Estimates, from a fitted model

compound | ML-estimated atomic volume [Å³]
MnVH5C2O4 10.13
Cs2Mg2C6S6Cl6O3 24.7
Cl0.4Mg0.6 (Cmce) 22.0
trigonal HfS1.28Se0.72 (P-3m1) 23.3
Rb3Tm2Co4I13 37.2
Ba2LiScB4O10 12.09
Y2I3N 31.0
tetragonal PdHoAsO6 (P42nm) 11.49
EuEr2BeO5 12.20
TaF5C3SeCl5 20.9
HoIr2B2 14.23
Ti12O 16.33
TlFeTe2 28.7
ZnCdTe5C8N8 22.9
Ag3B6BrO10 11.34
NiPdF6 11.83
Sr2SiBi2O7 15.39
Ba2CO4 16.66
Cu3Ge10S9 20.5
TmCr2Si2Te 17.85
Sr4Mn2.94Ca0.06Ge3O15 (P63/m) 13.14
Y3Ni22 12.88
Na3V3TiNO9 13.09
Ga4Si3Se12 25.4
TeH4C5S7Br2 18.55
Ba3As6H6In2O18 14.28
TlP2H5O6 12.47
PrY3Se6 26.0
BaY2PdN0.75O4.25 14.20
CeSn2PbSe6 26.9
Sm0.9Ho0.1Cr0.93Ge3 18.17
BaC5.6Ti2.4O6F4 14.24